SnZnCuAgTe4 (I-4), In substitutional on Sn
functional: ML-r2SCAN+rVV10 with HSE06 band edges
remark: further charges may be stable
transition level above valence band (0/-1): 0.03 eV

CuMg2InS4 (I-42m), Bi on In's site
functional: ML-r2SCAN with HSE06 band edges
remark: further charges may be stable
transition level above valence band (0/-1): 2.17 eV

BiCdTe2Cl (Pnma), Li substitutional on Cd
functional: ML-HSE06 hybrid DFT
remark: further charges may be stable
transition level above valence band (0/-1): 0.07 eV

In2Cu2Te3S (C2), P substitutional on In
functional: ML-DD-RSH-CAM
remark: further charges may be stable
transition level above valence band (0/-1): 1.23 eV

ScVO2(TeO3)2 (P21/c), Ni on Sc's site
functional: ML-r2SCAN with HSE06 band edges
remark: further charges may be stable
transition level above valence band (0/-1): 1.22 eV

gallium nitride (P4_2/mnm), vanadium substitutional on Ga
functional: ML-DD-RSH-CAM
remark: further charges may be stable
transition level above valence band (0/-1): 3.66 eV

tungsten diselenide (P6_3/mmc), Nb substitutional on W
functional: ML-r2SCAN+rVV10 with HSE06 band edges
remark: further charges may be stable
transition level above valence band (0/-1): 0.11 eV

CuBaSi2P3 (P2_1/m), C substitutional on P
functional: ML-r2SCAN with HSE06 band edges
remark: further charges may be stable
transition level above valence band (0/-1): 0.08 eV

AlN (P63mc), Ni on Al's site
functional: ML-DD-RSH-CAM
remark: further charges may be stable
transition level above valence band (0/-1): 2.65 eV

Mo2SeS3 (P3m1), Nb on Mo's site
functional: ML-HSE06 hybrid DFT
remark: further charges may be stable
transition level above valence band (0/-1): 0.08 eV

ZnCdS2 (P-4m2), antisite S on the Cd sublattice
functional: ML-r2SCAN+rVV10 with HSE06 band edges
remark: further charges may be stable
transition level above valence band (0/-1): 1.80 eV

PdSn2BaO5 (P4/mbm), Al substitutional on Sn
functional: ML-r2SCAN with HSE06 band edges
remark: further charges may be stable
transition level above valence band (0/-1): 0.33 eV

In2K3As3 (P2_1/m), In self-interstitial
functional: ML-HSE06 hybrid DFT
remark: further charges may be stable
transition level above valence band (0/-1): 1.18 eV

BaCa2SnGe2As2P4 (I-42d), Cu on As's site
functional: ML-r2SCAN with HSE06 band edges
remark: further charges may be stable
transition level above valence band (0/-1): 0.62 eV

AlMg2CuSe4 (I-42m), Au substitutional on Mg
functional: ML-DD-RSH-CAM
remark: further charges may be stable
transition level above valence band (0/-1): 2.06 eV

Mg4ZrN4 (P-1), O on N's site
functional: ML-HSE06 hybrid DFT
remark: further charges may be stable
transition level above valence band (0/-1): 2.75 eV

lanthanum gallate (Pnma), Mg substitutional on Ga
functional: ML-r2SCAN with HSE06 band edges
remark: further charges may be stable
transition level above valence band (0/-1): 0.61 eV

RuMg2LiH7 (P6_3/mmc), Au substitutional on Mg
functional: ML-HSE06 hybrid DFT
remark: further charges may be stable
transition level above valence band (0/-1): 2.40 eV

CaBa2Te3 (P-3m1), Sb substitutional on Te
functional: ML-r2SCAN+rVV10 with HSE06 band edges
remark: further charges may be stable
transition level above valence band (0/-1): 0.91 eV

rocksaline WMgN2, N vacancy
functional: ML-r2SCAN with HSE06 band edges
remark: further charges may be stable
transition level above valence band (0/-1): 0.72 eV

mercury telluride (P6_422), antisite Te on the Hg sublattice
functional: ML-DD-RSH-CAM
remark: further charges may be stable
transition level above valence band (0/-1): 0.81 eV

calcium peroxide (Pa-3), N substitutional on O
functional: ML-HSE06 hybrid DFT
remark: further charges may be stable
transition level above valence band (0/-1): 3.08 eV

VBa2O3N (Pnma), antisite N on the O sublattice
functional: ML-HSE06 hybrid DFT
remark: further charges may be stable
transition level above valence band (0/-1): 1.46 eV

La2TiO5 (Pnma), Mg on La's site
functional: ML-DD-RSH-CAM
remark: further charges may be stable
transition level above valence band (0/-1): 2.03 eV